Estimates, from a fitted model

For each compound: ML-estimated atomic volume [Å³]; ML-estimated Debye temperature θ_D [K]
Na2SnSrTe4: 33.0, 152
KAgSmS3: 24.6, 233
Mg3O12Si3Y2: 11.17, 650
BaCdSi: 29.3, 237
AgBrH6P2: 14.00, 215
N19Nb5Sr16: 18.85, 334
CaF4Mg: 12.44, 483
Ca7Al4Ge13: 22.2, 311